Neural-network predictions for materials that may not exist

Formula  Symmetry  System  Method  Remark  Result
BeSe  P6_3mc, #186  (10-10) facet  ML-r2SCAN+rVV10  -  IP 6.18 eV
Sb4Sc11O21  P-1  -  ML-DFT-PBEsol  -  estimated band gap 0.00 eV
amorphous As70Ga30  -  -  ML-hybrid DFT (HSE06)  a learned potential made the glass  estimated band gap excluding tail states 1.88 eV
LaSc2TaO7  Imma  -  ML-DFT (r2SCAN)  -  electron effective mass m* 1.60 m_0
Hf3V4Ag4AsO24  C2/c, #15  neutral v_O defect, O-rich  ML-DFT (r2SCAN)  -  formation enthalpy 0.22 eV
La10Dy4Ge3P6  P6/mmm  (10-11) surface  ML-DFT (r2SCAN)  -  specific surface energy 1.01 J/m^2
Mg2MnF6  P42/mnm  (210) surface  ML-r2SCAN+U  -  specific surface energy 0.80 J/m^2
Nb3Pt–a-Al2O3 interface  -  -  ML-DFT (r2SCAN)  a learned potential made the glass; this method failed a lab check  Φm,eff 4.02 eV